AgPt (102) (space group P4/mmm) / ML-r²SCAN / adsorption energy E_ads of S at the r2SCAN level: -1.68 eV
Pm-3m TmAu(110) on Fm-3m SrSe(100) / ML-r²SCAN+rVV10 with HSE06 band edges (remark: this method failed a lab check; 4f levels left out) / n-type Schottky barrier height: 0.35 eV
hexagonal MoP (101̄0)/t-ZrO₂ (101) / ML-r²SCAN+rVV10 with HSE06 band edges (remark: this method failed a lab check) / n-type Schottky barrier height: 1.91 eV
Ag₂BeGeSe₄ (space group I4̄), antisite Ge on the Ag sublattice / ML-HSE06 (remark: further charges may be stable) / E(+/0) - E_VBM: 1.35 eV